Machine-learning estimates, not calculations

formula & theory & work of separation [J/m²] \\
\hline
I4/mcm Ta2Si(101)/Fm-3m Ni(111) stack & ML-estimated r2SCAN+rVV10 & 4.3 \\
Fm-3m Au(100)/P63/mmc Ti(0001) stack & ML-estimated r2SCAN+rVV10 & 4.3 \\